Properties predicted by machine learning for possibly hypothetical materials (not simulated directly):

Calculations on CaRu(AsO4)2 (C2/m, no. 12) with ML-hybrid DFT (HSE06) yield an estimated band gap of 2.32 eV.

Calculations on SrAu (P213) with ML-hybrid DFT (HSE06) yield an estimated band gap of 0.00 eV.

With ML-hybrid DFT (HSE06), we obtain for TlAlO2 (Ima2) an estimated band gap of 3.46 eV.

With ML-hybrid DFT (HSE06), we obtain for Ag4CaRhO6 (C2, no. 5) an estimated band gap of 0.22 eV.

Calculations on K3Na3Cd2F10 (P2_1, no. 4) with ML-hybrid DFT (HSE06) yield an estimated band gap of 6.35 eV.

Calculations on CsK2Ag3As2 (R-3m, no. 166) with ML-hybrid DFT (HSE06) yield an estimated band gap of 1.70 eV.

With ML-hybrid DFT (HSE06), we obtain for ScHf4VO12 (P2_1, no. 4) an estimated band gap of 3.40 eV.

Calculations on K2Na4AcLaBr12 (P2_1, no. 4) with ML-hybrid DFT (HSE06) yield an estimated band gap of 5.46 eV.

Calculations on Be3SbN (R-3m, no. 166) with ML-hybrid DFT (HSE06) yield an estimated band gap of 0.31 eV.

With ML-HSE06+D3, we obtain for bismuth sulfide iodide (BiSI) (Pnma, no. 62) an estimated band gap of 2.27 eV.

Calculations on K10Tl5In5Br8Cl12 (P2/m, no. 10) with ML-hybrid DFT (HSE06) yield an estimated band gap of 2.89 eV.

Calculations on CrTi2As6 (P-3m1, no. 164) with ML-hybrid DFT (HSE06) yield an estimated band gap of 0.00 eV.

Calculations on ZnPSe2Te (C2/m, no. 12) with ML-HSE06+D3 yield an estimated band gap of 1.71 eV.

Calculations on Mg8Ga7NiO32 (C2, no. 5) with ML-hybrid DFT (HSE06) yield an estimated band gap of 2.32 eV.

With ML-hybrid DFT (HSE06), we obtain for Gd3ScCd9Bi2O18 (P-1, no. 2) an estimated band gap of 2.44 eV.

With ML-hybrid DFT (HSE06), we obtain for Na2In(CS3)(VS4) (P2_1/m, no. 11) an estimated band gap of 1.98 eV.

With ML-hybrid DFT (HSE06), we obtain for Al3Co3H6PbO13 (Pm, no. 6) an estimated band gap of 3.66 eV.

Calculations on Bi5As3S12 (R3, no. 146) with ML-hybrid DFT (HSE06) yield an estimated band gap of 2.10 eV.

With ML-HSEsol, we obtain for In32Te31SeO16 (Cm, no. 8) an estimated band gap of 1.33 eV.

With ML-hybrid DFT (HSE06), we obtain for GaGe6Te8 (R-3, no. 148) an estimated band gap of 0.00 eV.

Calculations on yttrium(III) carbonate (Y2(CO3)3) (I2_13, no. 199) with ML-hybrid DFT (HSE06) yield an estimated band gap of 7.71 eV.

Calculations on Na2CdSnTeSe3 (Cm) with ML-hybrid DFT (HSE06) yield an estimated band gap of 1.71 eV.

With ML-hybrid DFT (HSE06), we obtain for BaCoO2Cl (Cmcm, no. 63) an estimated band gap of 3.80 eV.

With ML-hybrid DFT (HSE06), we obtain for Sc2AgSbS5 (Fmm2, no. 42) an estimated band gap of 1.53 eV.

Calculations on Sr10V5IrMo4O30 (P-1) with ML-hybrid DFT (HSE06) yield an estimated band gap of 0.83 eV.

With ML-hybrid DFT (HSE06), we obtain for Ba2SiS4 (P21/c) an estimated band gap of 4.04 eV.

With ML-hybrid DFT (HSE06), we obtain for AgLi3(O2)2 (C2/m, no. 12) an estimated band gap of 2.48 eV.

With ML-hybrid DFT (HSE06), we obtain for Ta2O3F3 (Pmmm, no. 47) an estimated band gap of 0.00 eV.

With ML-hybrid DFT (HSE06), we obtain for TlCr2Te6Se3 (Pnma, no. 62) an estimated band gap of 0.31 eV.

With ML-hybrid DFT (HSE06), we obtain for Li2Gd3Sc3Ge2Cl24 (P-1) an estimated band gap of 4.27 eV.

With ML-hybrid DFT (HSE06), we obtain for Sr2CdTiO5 (Ima2) an estimated band gap of 3.41 eV.

Calculations on Tl2WF6 (C2/m) with ML-hybrid DFT (HSE06) yield an estimated band gap of 2.02 eV.